Estimated by a model fitted to DFT

Compound  Theory  Remark  Result
I4/mmm WSi2(001) on Pn-3m SiC2N4(100)  ML-predicted r2SCAN+rVV10  this method failed a lab check: work of separation  work of separation (WoS) 1.4 J m-2
hexagonal NbN (10-10)/cubic CdTe (110) interface  ML-predicted r2SCAN+rVV10  this method failed a lab check: work of separation  work of separation (WoS) 0.3 J m-2
orthorhombic Y3Ge5 (001)/cubic ScSb (100) interface  ML-predicted r2SCAN+rVV10  -  work of separation (WoS) 1.2 J m-2
inverse perovskite Ti3AlN (100)/defect chalcopyrite ZnIn2Te4 (001) interface  ML-predicted r2SCAN+rVV10  this method failed a lab check: work of separation  work of separation (WoS) 1.9 J m-2
cubic TiIr3 (111)/fcc Cu (110) interface  ML-predicted r2SCAN+rVV10  -  work of separation (WoS) 3.7 J m-2
face-centered cubic Rh (111)/cubic KCl (100) interface  ML-predicted r2SCAN+rVV10  this method failed a lab check: work of separation  work of separation (WoS) 0.5 J m-2
hexagonal AuSn (10-11)/orthorhombic SrCaGe (001) interface  ML-predicted r2SCAN+rVV10  this method failed a lab check: work of separation  work of separation (WoS) 1.6 J m-2
cubic BaO (100)/hexagonal CuScO2 (11-20) interface  ML-predicted r2SCAN+rVV10  -  work of separation (WoS) 1.5 J m-2
tetragonal Ti2N (110)/rhombohedral RbDyO2 (0001) interface  ML-predicted r2SCAN+rVV10  this method failed a lab check: work of separation  work of separation (WoS) 0.4 J m-2
rutile-type RuO2 (100)/monoclinic NbAs2 (20-1) interface  ML-predicted r2SCAN+rVV10  -  work of separation (WoS) 1.6 J m-2
cubic Sc3InN (100)/rhombohedral Ca2AsI (0001) interface  ML-predicted r2SCAN+rVV10  this method failed a lab check: work of separation  work of separation (WoS) 0.4 J m-2
cubic TaN (100)/cubic LaSe (100) interface  ML-predicted r2SCAN+rVV10  -  work of separation (WoS) 1.2 J m-2
tetragonal Cu2S (100)/tetragonal Si3Ge (112) [diamond structure (110)] interface  ML-predicted r2SCAN+rVV10  -  work of separation (WoS) 1.1 J m-2
P-3m1 Pr2O3(0001) on C2/c MgGeO3(11-1)  ML-predicted r2SCAN+rVV10  -  work of separation (WoS) 1.4 J m-2
tetragonal Cu2S (102)/cubic BAs (111)A interface  ML-predicted r2SCAN+rVV10  -  work of separation (WoS) 0.6 J m-2
face-centered cubic Ac (111)/cubic MgPd (111) interface  ML-predicted r2SCAN+rVV10  -  work of separation (WoS) 2.7 J m-2
TaN (10-11) [P-62m]/TiSi2 (021) [Cmcm] interface  ML-predicted r2SCAN+rVV10  -  work of separation (WoS) 2.6 J m-2
tetragonal MoB (001)/tetragonal MgF2 (100) interface  ML-predicted r2SCAN+rVV10  this method failed a lab check: work of separation  work of separation (WoS) 0.8 J m-2
P63/mcm Ti5Si3(10-10) on P21/m HfS3(001)  ML-predicted r2SCAN+rVV10  this method failed a lab check: work of separation  work of separation (WoS) 3.5 J m-2
Fe(110) on W-ended W2B(001) (CuAl2 structure)  ML-predicted r2SCAN+rVV10  this method has passed no lab check, and failed one on pairs that react  interfacial cleavage energy 5.6 J m-2
trigonal SnSe2 (0001)/wurtzite-stannite Cu2HgSiSe4 (010) interface  ML-predicted r2SCAN+rVV10  -  work of separation (WoS) 0.3 J m-2
tetragonal Ba2Nb5O9 (001)/orthorhombic SrCaSi (001) interface  ML-predicted r2SCAN+rVV10  this method failed a lab check: work of separation  work of separation (WoS) 1.6 J m-2
C49 HfGe2 (010)/face-centered cubic Al (110) interface  ML-predicted r2SCAN+rVV10  -  work of separation (WoS) 2.1 J m-2
antifluorite Rh2P (111)/rhombohedral PdCoO2 (01-12) interface  ML-predicted r2SCAN+rVV10  -  work of separation (WoS) 1.9 J m-2
I4/mcm Ta2Si(101) on P-6m2 WC(11-20)  ML-predicted r2SCAN+rVV10  -  work of separation (WoS) 4.6 J m-2
R-3m Tl2O(0001) on P21/m TiS3(10-1)  ML-predicted r2SCAN+rVV10  -  work of separation (WoS) 0.4 J m-2
rhombohedral Ni3C (11-23)/α-GaGeTe (0001) interface  ML-predicted r2SCAN+rVV10  this method failed a lab check: work of separation  work of separation (WoS) 1.1 J m-2
TiSi2 (010) [Fddd]/tetragonal Mo5Si3 (110) interface  ML-predicted r2SCAN+rVV10  -  work of separation (WoS) 3.9 J m-2
cubic GaSb (110)/hexagonal InN (11-20) interface  ML-predicted r2SCAN+rVV10  -  work of separation (WoS) 1.4 J m-2
Fddd TiSi2(010) on P63/mmc Ru(10-11)  ML-predicted r2SCAN+rVV10  -  work of separation (WoS) 4.9 J m-2
orthorhombic Ag3PS4 (010)/cubic Cs2SnCl6 (111) interface  ML-predicted r2SCAN+rVV10  -  work of separation (WoS) 0.3 J m-2
Pnma CoB(210) on C2/m Ni3Sn4(001)  ML-predicted r2SCAN+rVV10  -  work of separation (WoS) 2.7 J m-2